Estimated by a model fitted to DFT

baddeleyite-type HfO2, Lu atom occupying a Hf site beside Be on the Hf site by ML-HSE06 (remark: shallow levels aren't counted) → transition level above valence band (0/-1) 1.02 eV